ML estimates for possibly hypothetical materials (not calculations)

ML-r2SCAN meta-GGA predicts that monoclinic Ga2CdAl14Sr7As16 (Cc, #9) has a largest thickness coupling k2 of 0.60 %.
ML-r²SCAN+rVV10 and r²SCAN gives monoclinic AlAgSSe (Cc, #9) a largest thickness coupling k2 of 1.47 %.